ML-r2SCAN meta-GGA predicts that Ca5Mg2 [R-3m] has a B_0 of 21.4 GPa.
ML-r2SCAN+rVV10 with HSE06 band edges gives Bi₂Ir₂O₇(111) on top of hexagonal CdS(112̄0) (remark: this method failed a lab check) a φ_Bn of 0.27 eV.
ML-r2SCAN meta-GGA gives TaMoCN [#44] a predicted energy band gap of 0.00 eV.
ML-r2SCAN+rVV10 gives CuAu(101) on a Ti-terminated Ti₂GaC(0001) (211 MAX structure) substrate (remark: this method failed a lab check) a work of separation of 4.18 J m⁻².